At the ML-r2SCAN+U level, Ce2 O15 W4 [P2<sub>1</sub>/c] shows a volume of 15.7 Å3/atom.